Neural-network predictions (not calculations).

| Formula | Method | Remark | Electron injection barrier [eV] |
|---|---|---|---|
| Ni3N(0001) [P6_322] on top of HfS3(001) [P2_1/m] | ML-r²SCAN+rVV10 with HSE06 band edges | this method failed a lab check | 0.19 |
| R-3m Sb(01-15) on Fm-3m K2Te(110), fit 2 | ML-r²SCAN+rVV10 with HSE06 band edges | this method failed a lab check | 1.26 |
| Pa-3 PdAs2(100) on F-43m InP(110) | ML-r²SCAN+rVV10 with HSE06 band edges | this method failed a lab check | 0.49 |
| Co2Si(100) [Pnma] on top of BAs(110) [F-43m] | ML-r²SCAN+rVV10 with HSE06 band edges | this method failed a lab check | 1.40 |
| TiGa3(112) [I4/mmm] on top of BaMg2P2(0001) [P-3m1] | ML-r²SCAN+rVV10 with HSE06 band edges | this method failed a lab check | 0.36 |
| Rh(100) [Fm-3m] on top of Sb2Se3(010) [P2_1/c] | ML-r²SCAN+rVV10 with HSE06 band edges | this method failed a lab check | 1.02 |
| Pt(111) [Fm-3m] on top of PbSe(111) [Fm-3m] | ML-r²SCAN+rVV10 with HSE06 band edges | this method failed a lab check | 0.18 |
| TiIr3(100) [Pm-3m] on top of InSbS3(001) [Pnma] | ML-r²SCAN+rVV10 with HSE06 band edges | this method failed a lab check | 0.58 |
| Ag(111) [Fm-3m] on top of Nb2O5(111) [C2/c] | ML-r²SCAN+rVV10 with HSE06 band edges | this method failed a lab check | 0.43 |
| HoTl(100) [Pm-3m] on top of PbTe(100) [Fm-3m] | ML-r²SCAN+rVV10 with HSE06 band edges | this method failed a lab check; 4f levels left out | -0.14 |
| Al(100) [Fm-3m] on top of ZnIn2Se4(100) [I-4] | ML-r²SCAN+rVV10 with HSE06 band edges | this method failed a lab check | 0.41 |
| InTe(100) [Fm-3m] on top of ZnSe(110) [F-43m] | ML-r²SCAN+rVV10 with HSE06 band edges | this method failed a lab check | 1.04 |
| I41/amd YSi2(001) on F-43m ZnTe(110) | ML-r²SCAN+rVV10 with HSE06 band edges | this method failed a lab check | 1.26 |
| PtSe2(0001) [P-3m1] on top of Bi2O2Se(112) [I4/mmm] | ML-r²SCAN+rVV10 with HSE06 band edges | this method failed a lab check | 0.33 |
| TaN(10-10) [P-6m2] on top of CaO(100) [Fm-3m] | ML-r²SCAN+rVV10 with HSE06 band edges | this method failed a lab check | 4.23 |
| CuAl2(110) [I4/mcm] on top of CaPtO3(001) [Cmcm] | ML-r²SCAN+rVV10 with HSE06 band edges | this method failed a lab check | 1.39 |
| W2B(001) [I4/mcm] on top of PdSe2(001) [Pbca] | ML-r²SCAN+rVV10 with HSE06 band edges | this method failed a lab check | 0.32 |
| Fm-3m Al(110) on R-3m TlBiTe2(0001) | ML-r²SCAN+rVV10 with HSE06 band edges | this method failed a lab check | -0.43 |
| Hf5Te4(100) [I4/m] on top of AgGaSe2(103) [I-42d] | ML-r²SCAN+rVV10 with HSE06 band edges | this method failed a lab check | 0.27 |
| TaN(10-10) [P-62m] on top of PbTiO3(100) [P4mm] | ML-r²SCAN+rVV10 with HSE06 band edges | this method failed a lab check | 0.29 |
| Pd3Te2(010) [Cmcm] on top of HfO2(001) [P4_2/nmc] | ML-r²SCAN+rVV10 with HSE06 band edges | this method failed a lab check | 2.12 |
| Os(0001) [P6_3/mmc] on top of Ba3P2O8(0001) [R-3m] | ML-r²SCAN+rVV10 with HSE06 band edges | this method failed a lab check | 4.53 |
| P63/mmc Zn(0001) on P63mc AlN(10-10), fit 2 | ML-r²SCAN+rVV10 with HSE06 band edges | this method failed a lab check | 2.69 |
| Cmcm V2B3(010) on Fd-3m Si(111) | ML-r²SCAN+rVV10 with HSE06 band edges | this method failed a lab check | 0.49 |
| MoO2(101) [P4_2/mnm] on top of InN(0001)B [P6_3mc], lattice match 3 | ML-r²SCAN+rVV10 with HSE06 band edges | this method failed a lab check | -0.90 |
| YPt3(100) [Pm-3m] on top of Bi2Al4O9(010) [Pbam] | ML-r²SCAN+rVV10 with HSE06 band edges | this method failed a lab check | 0.98 |
| W(111) [Im-3m] on top of TbPO4(110) [I4_1/amd] | ML-r²SCAN+rVV10 with HSE06 band edges | this method failed a lab check; 4f levels left out | 2.81 |
| Fe(110) [Im-3m] on top of YAlO3(100) [Pnma] | ML-r²SCAN+rVV10 with HSE06 band edges | this method failed a lab check | 2.81 |
| ThP(100) [Fm-3m] on top of BiOBr(001) [P4/nmm] | ML-r²SCAN+rVV10 with HSE06 band edges | this method failed a lab check | -0.66 |
| Pd3Te2(010) [Cmcm] on top of K3Sb(10-11) [P6_3/mmc] | ML-r²SCAN+rVV10 with HSE06 band edges | this method failed a lab check | 0.18 |
| Ti3AlN(100) [Pm-3m] on top of CdSe(110) [F-43m], lattice match 3 | ML-r²SCAN+rVV10 with HSE06 band edges | this method failed a lab check | -0.33 |
| SiTe2(0001) [P-3m1] on top of PbSe(100) [Fm-3m] | ML-r²SCAN+rVV10 with HSE06 band edges | this method failed a lab check | 0.43 |